# A fitted model's guesses (not simulated directly)

We ran ML-r2SCAN on RuAs$_4$ (#2) and found that its static dielectric constant is 24.3.

When the (001) facet of SrICl (#129) is calculated with ML-r2SCAN+rVV10, the ionization energy is 7.19 eV.

When Ni(111)/LaScO$_3$(001) is calculated with ML-r2SCAN+rVV10 (remark: this method failed a lab check), the work of separation is 1.61 J/m².

When Ca$_2$Sc$_6$SbSe$_7$ (#83) is calculated with ML-PBEsol, the formation energy is -1.66 eV per atom.

When CaBi2(O2)(VO4)2 (Fdd2) is calculated with ML-HSE06, the estimated band gap is 1.73 eV.

We ran ML-r2SCAN on amorphous In54Sb24Zn12Ga10 oxide (remark: a learned potential made the glass) and found that its static dielectric constant is 15.2.

We ran ML-HSE06 on ternary skutterudite Co$_2$Sn$_3$Se$_3$ and found that its electronic permittivity is 16.7.

When Bi3Te4Cl (P21/m) is calculated with ML-r2SCAN (remark: without LO-TO splitting), the highest zone-center phonon is 173 cm⁻¹.

When a TiN(100) contact on GdNbO$_4$(010) is calculated with ML-r2SCAN+rVV10 with HSE06 band edges (remark: this method failed a lab check; 4f levels left out), the electron barrier is 0.37 eV.

When YBiGaSbO$_7$ (#46) is calculated with ML-r2SCAN+U, with HSE06's ε∞, the static dielectric constant is 26.1.

When YPdSn3 (I4mm) is calculated with ML-r2SCAN, the plasma frequency is 4.14 eV.

We ran ML-r2SCAN on CuZnSi (#194) and found that its estimated band gap is 0.00 eV.

We ran ML-r2SCAN with HSE06 band edges on YRh on AlGaSb2(110) (remark: this method failed a lab check) and found that its electron barrier is 0.30 eV.

When a pair of Sb_Sc and Sc_Sb antisite defects in ScSb$_3$S$_6$ (#166) (charge: 0) is calculated with ML-r2SCAN+rVV10, the energy to exchange two nearby atoms is 0.12 eV.

When Be$_3$CoSi$_3$Ge (#2) is calculated with ML-r2SCAN, the mean linear thermal expansion at 300 K is 10.2 ppm/K.

When amorphous Si80Hf13Ca7 oxynitride with 54% N is calculated with ML-r2SCAN+rVV10 (remark: a learned potential made the glass), the formation energy is -1.99 eV/atom.